Estimates, from a fitted model

For each compound: ML-estimated band gap E_g [eV]; ML-estimated thermal conductivity [W/(m K)]; ML-estimated bulk modulus [gigapascals]; ML-estimated elastic modulus [GPa]
InLa3Se6 1.46 0.81 62 72
K2Te0.99S0.01Br6 (Fm-3m) 2.02 0.497 16 19
SrHg0.94Ba0.06GeSe4 2.35 0.54 35 44
Sr2ZnO2Cu2Cr0.6Se1.4 1.61 1.73 76 110
K1.6Cs0.4SnAs2S6 1.97 0.87 21 30
CsNb3Se2S12 (P-3m1) 1.62 1.30 21 31
CsAg5Te2.76S0.24 0.67 0.160 33 29
CoNi(CN)4 2.96 4.60 42 47
CaSe2 1.96 2.13 51 66
Ba1.5Sr1.5MoNbO8.5 3.30 1.03 74 110
KZn2AlBr2O3 5.81 2.05 32 41
Na6Hf3Ag6As2Se15 1.47 0.352 35 40
Cu1.53Ag0.47ZnSnSe4 0.98 1.72 58 62
PrIn2.92Ga0.08S6 1.22 0.92 67 71
Sn3TePt3O12 2.11 6.6 180 190
Gd3BSe0.08S2.92O3 2.55 1.99 100 110
Sr3Ga2P4 (C2/c) 1.63 2.32 53 78
Si0.1Te2W0.9 0.32 3.44 39 51
Nd2ZrSnS7 1.39 0.87 71 90
PbBi2Se2S2 (R-3m) 0.45 0.73 50 57
Er0.04Y0.96FeO3 2.10 4.84 180 220
Rb2AgSb 1.38 0.82 16 19
CaW0.89Mo0.11O4 4.50 3.08 80 90
Pd0.08Eu2.92Bi4S9 1.09 0.87 49 60
Si2Ag2Pb3Se8 1.59 0.382 34 37
C0.7O0.3 2.45 10.3 17 23
RbFeW2O8 2.52 2.39 38 55
In0.6B0.4TaSe2 0.73 3.41 57 72
Ca7Sc4Se13 1.98 1.79 49 72
CsBi2F7 4.31 0.67 36 48
ZnSc2S3.4Se0.6 (Fd-3m) 1.91 2.81 80 90
Ba0.69Cu0.31Al2O4 3.38 3.31 100 130